Estimated by a model fitted to DFT

According to ML-predicted HSE06, a complex of an In_Zr substitution and substitutional Ti on the Zr sublattice in m-ZrO2 (remark: shallow levels aren't counted) has a thermodynamic +1/0 level above the valence band of 0.49 eV.
According to surrogate HSE06, B replacing a C atom paired with a Fe atom at an interstitial site in diamond (remark: shallow levels aren't counted) has a ε(+1/0) measured down from the conduction band edge of 3.25 eV.
According to estimated HSE06, Cu on Al's site next to Fe on Al's site in theta-Al2O3 has a E_B (neutral) of 0.38 eV.
According to surrogate HSE06, a complex of tantalum in place of one hafnium atom and a zinc atom occupying a zirconium site in HfZrO4 (Pc) (an ordered alloy) has a binding energy (positive if they attract) (Ta_Hf(0) + Zn_Zr(-2) → Ta_Hf–Zn_Zr(-2)) of 0.21 eV.
According to surrogate HSE06, an extra, interstitial oxygen atom beside a gallium vacancy in β-Ga2O3 (remark: shallow levels aren't counted) has a (-2/-3) level measured from the valence band maximum of 2.91 eV.
According to estimated HSE06, the nearest-neighbour pair of a vacant In site and N substituting for P in zinc-blende InP (F-43m) (remark: shallow levels aren't counted) has an energy of the -2/-3 transition below the conduction band bottom of 0.36 eV.
At the estimated HSE06 level, B on Sn's site next to Sc on Sn's site in rutile SnO2 (P42/mnm) (remark: shallow levels aren't counted) shows a ε(0/-1) measured down from the conduction band edge of 1.52 eV.
At the surrogate HSE06 level, an As atom occupying a B site paired with a Ti_B substitution in zinc-blende BAs shows a charge-conserving binding energy for As_B(+1) + Ti_B(+1) → As_B–Ti_B(+2) of -0.06 eV.